Estimated by a model fitted to DFT

formula & functional & remark & work of separation [J/m²] \\
\hline
monoclinic Pt$_{5}$Se$_{4}$ (001)/tetragonal SnO$_{2}$ (100) & ML-estimated r2SCAN+rVV10 & this method failed a lab check: work of separation & 0.64 \\
Pnma PtGe(011) on P-3m1 ZrTe2(0001) & ML-estimated r2SCAN+rVV10 & - & 0.57 \\